Output of a DFT surrogate for known or invented materials (not first-principles results):

formula; symmetry; functional; absorptive part of the interband relative permittivity at 1.5 eV
trigonal CPt6Ti10; P-31m, trigonal; ML-r²SCAN; 30.4
Sc6GeZn5; Cmmm; ML-r²SCAN; 26.0
tetragonal CuIn15Sn4; P4/mmm, tetragonal; ML-r²SCAN; 35.1
rhombohedral Ca4HfN8Nb3; R-3m, rhombohedral; ML-r²SCAN; 0.76